Wherever a method is named below, the value is a machine-learned estimate of what it would give, not a calculation or measurement. Some random noise has been added.

For Si (silicon) containing the zirconium interstitial attached to a vacant site bordered by two B in substitutional positions, the trap binding energy (last interstitial only, all species neutral, positive if trapped) at the estimated hybrid DFT (HSE06) level of theory is 4.4 eV.
Note that the estimated DFT (r2SCAN) film-substrate work of separation (including relaxation, with the impurity remaining on the surface where it is more stable) for a layer of CuAu(101) on a substrate of Ni2Si(210) (Co2Si type) with fluorine at 9.7 atoms per nm² sandwiched between them (remark: not checked against measurements) is 0.49 J m⁻².
The estimated hybrid DFT (HSE06) data give the interstitial binding energy (relative to the existing neutral cluster and a distant neutral interstitial, positive if bound) for diamond cubic elemental silicon (Fd-3m) containing one molybdenum atom in an interstitial position attached to the vacancy-centred Al3V cluster as 2.6 eV.
The short answer is that the estimated hybrid DFT (HSE06) binding energy (positive if they attract) (between neutral defects) for the Hf_{Ti}-Ti_{i} complex in rutile (titanium dioxide) is 0.52 eV.
Going by estimated hybrid DFT (HSE06), the incremental interstitial binding energy for one hydrogen atom in an interstitial position bound to a vacancy whose nearest neighbours include two In in elemental silicon (remark: all defects neutral) should be about 1.95 eV.
Going by estimated hybrid DFT (HSE06), the binding energy (positive if they attract) (between neutral defects) for the Ga–Br complex (Ga<sub>Si</sub>–Br<sub>Ge</sub>) in zinc blende Si<sub>0.5</sub>Ge<sub>0.5</sub> (ordered alloy) should be 2.1 eV.
[estimated hybrid DFT (HSE06)] The binding energy (positive if they attract) (between neutral defects) for the Ta_i-Sn_Ge associate in zinc-blende Si0.5Ge0.5 (ordered arrangement of the alloy atoms) is 0.3 eV.
For the E_b (neutral defects, energy released on pairing) for substitutional Ba on the Ge site neighboring substitutional W on the Ge site in zinc blende SiGe (atomically ordered alloy), the estimated hybrid DFT (HSE06) value is 0.93 eV.
